Estimates for ideal, clean interfaces

We ran ML-predicted r²SCAN+rVV10 on R32 Ni3S2(01-12) on I4/m Zr5Te4(100) and found that its work of separation per unit area is 1.9 J/m².
When Ce(001) on Ta2O5(111) (B-type pentoxide structure) is calculated with ML-predicted r²SCAN+rVV10 (remark: this method failed a lab check: a work of adhesion's change between two substrates), the interface separation energy is 2.2 J/m².
We ran ML-predicted r²SCAN+rVV10 on LaCu2 (10-11) with a TaO2 (100) overlayer and found that its work of separation per unit area is 1.3 J/m².
We ran ML-predicted r²SCAN+rVV10 on Li2PdO2 (001) with a Cu (111) overlayer (remark: this method failed a lab check: work of separation) and found that its work of separation per unit area is 0.8 J/m².
When Li3P (0001) with a Rb2SnCl6 (111) overlayer is calculated with ML-predicted r²SCAN+rVV10, the work of separation per unit area is 0.4 J/m².
When AgAlSe2 (103) with an AlSb (110) overlayer is calculated with ML-predicted r²SCAN+rVV10, the work of separation per unit area is 0.7 J/m².
When Fd-3m ZrW2(110) on Pnnm In4Te3(010) is calculated with ML-predicted r²SCAN+rVV10 (remark: this method failed a lab check: work of separation), the work of separation per unit area is 2.1 J/m².
We ran ML-predicted r²SCAN+rVV10 on ThGe (100) with a WSi2 (101) overlayer and found that its work of separation per unit area is 2.5 J/m².
We ran ML-predicted r²SCAN+rVV10 on NbGa3 (112) with a TiAl (001) overlayer and found that its work of separation per unit area is 3.9 J/m².
When trigonal La2O3 (01-11) with a CsCl (110) overlayer is calculated with ML-predicted r²SCAN+rVV10, the work of separation per unit area is 0.4 J/m².
When CuInS2 (110) with a Cu (110) overlayer is calculated with ML-predicted r²SCAN+rVV10 (remark: this method failed a lab check: work of separation), the work of separation per unit area is 1.5 J/m².
We ran ML-predicted r²SCAN+rVV10 on Mg2Sn (111) with a LaOF (101) overlayer and found that its work of separation per unit area is 0.9 J/m².
We ran ML-predicted r²SCAN+rVV10 on BaS (100) with a Na3OCl (110) overlayer and found that its work of separation per unit area is 0.4 J/m².
We ran ML-predicted r²SCAN+rVV10 on La2Si2O7 (001) with an YbIn (111) overlayer (remark: this method failed a lab check: work of separation) and found that its work of separation per unit area is 1.8 J/m².
When NiTiO3 (0001) with a SiO2 (101) (P41212) overlayer is calculated with ML-predicted r²SCAN+rVV10, the work of separation per unit area is 1.3 J/m².
When TiSb2 (101) with a VB (111) overlayer is calculated with ML-predicted r²SCAN+rVV10, the work of separation per unit area is 2.6 J/m².
We ran ML-predicted r²SCAN+rVV10 on Ca (001) on a Sr-terminated SrSnO3 (010) (orthorhombic perovskite type) substrate (remark: this method failed a lab check: a work of adhesion's change between two substrates) and found that its interface separation energy is 1.1 J/m².
We ran ML-predicted r²SCAN+rVV10 on F-43m ZnTe(100) on I-42m Cu2CdGeTe4(001) and found that its work of separation per unit area is 0.7 J/m².
We ran ML-predicted r²SCAN+rVV10 on CaSO4 (010) with a Ru2Si (001) overlayer (remark: this method failed a lab check: work of separation) and found that its work of separation per unit area is 0.3 J/m².
When ZnO (0001)A with an InGaN2 (010) [wurtzite (10-10)] overlayer is calculated with ML-predicted r²SCAN+rVV10, the work of separation per unit area is 2.4 J/m².
When cubic CdSe (110) with a NiSi (001) overlayer is calculated with ML-predicted r²SCAN+rVV10 (remark: this method failed a lab check: work of separation), the work of separation per unit area is 1 J/m².
When Sr2GeSe4 (100) with a Sn (101) overlayer is calculated with ML-predicted r²SCAN+rVV10 (remark: this method failed a lab check: work of separation), the work of separation per unit area is 0.5 J/m².
We ran ML-predicted r²SCAN+rVV10 on Y2C (10-14) with a TiW (100) [bcc (100)] overlayer and found that its work of separation per unit area is 2.5 J/m².
We ran ML-predicted r²SCAN+rVV10 on AlGaAs2 (001) [zincblende (100)] with a ScAl3 (100) overlayer (remark: this method failed a lab check: work of separation) and found that its work of separation per unit area is 1.7 J/m².